# Values estimated by a neural network for known or invented materials (not first-principles results)

a ScAg$_4$ contact to GaP(001) was studied in ML-r²SCAN, where its interface energy E$_{int}$ equals 0.30 J m-2. Within ML-r2SCAN+U, Al$_2$Mg$_2$O$_5$ [C2/m, no. 12] is found to have an E$_f$ of -3.17 eV atom⁻¹.